# Approximate values from a learned model for materials that may not exist

compound & symmetry & system & method & remark & result \\
\hline
amorphous B55Sb45 oxynitride with 77% N & - & - & ML-r2SCAN+rVV10 & a learned potential made the glass & density 4.3 g/cm³ \\
Ni3Si/SiGe (110) contact & - & - & ML-r2SCAN with HSE06 band edges & this method failed a lab check & electron barrier 0.7 eV \\
Sc3Ir/Al2O3 gate stack, with 4.5 interfacial O atoms per nm² & - & - & ML-DFT (r2SCAN) & a learned potential made the glass & unrelaxed work of separation 3.2 J/m² \\
Sc2Pt/AlN (000-1) contact & - & - & ML-DFT (r2SCAN) & - & interface energy 1.3 J/m² \\
S3Ge & P-4m2 & S migration by the vacancy mechanism, path: the easiest & ML-r2SCAN on a learned potential's paths & - & migration barrier 0.8 eV \\
Sn3Pt/ZrO2 gate stack & - & - & ML-DFT (r2SCAN) & a learned potential made the glass & unrelaxed work of separation 0.5 J/m² \\
a-Al-Ba-Ge-O (cation ratio Al:Ba:Ge = 47:37:16) & - & - & ML-r2SCAN+rVV10 & a learned potential made the glass & density 4.2 g/cm³ \\
GaN channel with an In2Hf2O7 dielectric & - & - & ML-r2SCAN with hybrid band edges & a learned potential made the glass; this method failed a lab check & electron barrier -0.2 eV \\
Ba2SrAs2 & Ibam, orthorhombic & - & ML-r2SCAN+rVV10 & - & hole mass 0.5 m_e \\
Ta25Ge2C3(121) & P4/m, tetragonal & - & ML-DFT (r2SCAN) & - & surface energy 2.7 J/m2 \\
Bi3YSe6(11-22) & P-62c, hexagonal & - & ML-r2SCAN+rVV10 & - & ionization potential 5.4 eV \\
tetragonal TiAl3 (001) deposited on cubic KF (100), fit 2 & - & - & ML-r2SCAN+rVV10 with HSE06 band edges & this method failed a lab check & electron barrier 1.4 eV \\
BaCuTeO6 & P312, trigonal & Cl dopant on an O site & ML-hybrid DFT (HSE06) & further charges may be stable & transition level above valence band (0/-1) 1.9 eV \\
a-Hf-Zr-Ga-O (cation ratio Hf:Zr:Ga = 66:22:12) & - & - & ML-r2SCAN with HSE06's shift & a learned potential made the glass; this method failed a lab check & predicted Tauc gap 5.3 eV \\
Zr2GeTe2 & R-3m & - & ML-r2SCAN+D4 & - & formation energy -1.0 eV/atom \\
TiV3O9 & C2/m, monoclinic & - & ML-r2SCAN, with HSE06's ε∞ & - & static dielectric constant 27 \\